{"compound": "Ac₃NaGeTe₃", "space_group": "Cc", "system": "T/K = 300", "method": "ML-r²SCAN+rVV10", "κ_L (isotopically pure) [W/mK]": 2.29}
{"compound": "Zn₄BaGe₂N₆", "space_group": "P-3m1", "method": "ML-r2SCAN", "direction-averaged phonon thermal conductivity of the isotopically pure crystal at room temperature from the Boltzmann transport equation with r2SCAN [W/mK]": 5.6}
{"compound": "RuSbTe", "space_group": "Pc", "method": "ML-r²SCAN+rVV10", "direction-averaged phonon thermal conductivity of the isotopically pure crystal at room temperature from the Boltzmann transport equation with r2SCAN [W/mK]": 19.5}
{"compound": "Cu₂SrSiS₄", "space_group": "P3₁21", "system": "T/K = 300", "method": "ML-r2SCAN", "κ_L (isotopically pure) [W/mK]": 1.66}